monoclinic BiIn(HAsO4)(AsO4)·2H2O(001) surface (P21, #4) / ML-r²SCAN+rVV10 / surface energy σ 0.40 J/m²
rhombohedral CaY2Ni9 intermetallic (R3m, #160), (11-20) face / ML-r2SCAN meta-GGA / surface energy σ 1.80 J/m²